BaCuAsS4 in I-4 / ML-r2SCAN+rVV10 / lattice vibrational free energy at 1000 K -402 meV atom⁻¹
BaSi2 (barium disilicide) in No. 191 / ML-DFT-r2SCAN / lattice vibrational free energy at 1000 K -402 meV atom⁻¹
Cu8Pt2Al in No. 12 / ML-DFT-r2SCAN / lattice vibrational free energy at 1000 K -389 meV atom⁻¹
CaAc3CdGa2O10 in No. 156 / ML-DFT-r2SCAN / lattice vibrational free energy at 1000 K -296 meV atom⁻¹
CdSi2Bi2O8 in No. 62 / ML-DFT-r2SCAN / lattice vibrational free energy at 1000 K -228 meV atom⁻¹
TaAuB2 in No. 62 / ML-DFT-r2SCAN / lattice vibrational free energy at 1000 K -255 meV atom⁻¹
Ba2Bi2O5 in C2/m / ML-r2SCAN+rVV10 / lattice vibrational free energy at 1000 K -363 meV atom⁻¹
NaP4N7 in No. 199 / ML-DFT-r2SCAN / lattice vibrational free energy at 1000 K -81 meV atom⁻¹